ScIn₇Ir₃Pt (P2₁/m) by ML-DFT (r2SCAN) => log moment slope with log volume 2.0
La2SiIr3As4 (P-4m2) by ML-DFT (r2SCAN) => log moment slope with log volume 2.5
Ge4H8MnN2Cl6 (P21/c) by ML-r2SCAN+U+rVV10 => log moment slope with log volume 0.0
Zn2MoO4 (Imma) by ML-r2SCAN+U => log moment slope with log volume 0.2
HfMg₃Mn₂V₆ (P4/mmm) by ML-DFT (r2SCAN) => log moment slope with log volume 1.4
Mn3Pd3Pt2 (Cmmm) by ML-DFT (r2SCAN) => log moment slope with log volume 0.4
Co2CrGe (P4/mbm) by ML-DFT (r2SCAN) => log moment slope with log volume 0.8
Mg₃VO (Pm-3m) by ML-DFT (r2SCAN) => log moment slope with log volume 0.6